Values estimated by a neural network for materials that may not exist (not simulated directly)

crystal	space group	theory	remark	ω_max(Γ) [cm-1]
Ba2FeAsO6	R3	ML-r2SCAN+U	without LO-TO splitting	704
BaCu(SeO3)2	Pmn21	ML-r2SCAN+U	without LO-TO splitting	844
In2FeGe3Sb3	P31m	ML-r2SCAN meta-GGA	without LO-TO splitting	242
Sn3O4	Pca21	ML-r2SCAN meta-GGA	without LO-TO splitting	651
LaScNb2Ga4Ir4	P-62m	ML-r2SCAN meta-GGA	without LO-TO splitting	266
La2SiO4	P-1	ML-HSE06 hybrid DFT	without LO-TO splitting	875
ZrV2O5	Cmc21	ML-r2SCAN+U	without LO-TO splitting	740
Ni3CoO6	Pc	ML-r2SCAN meta-GGA	without LO-TO splitting	659
Y3In9Cu3Bi9O32	Pna21	ML-r2SCAN+U	without LO-TO splitting	674
LiBeN	Cmcm	ML-r2SCANh	without LO-TO splitting	1065
CdZnSiSe4	P222	ML-HSEsol	without LO-TO splitting	446
CuMg2InTe4	I-42m	ML-HSEsol	without LO-TO splitting	264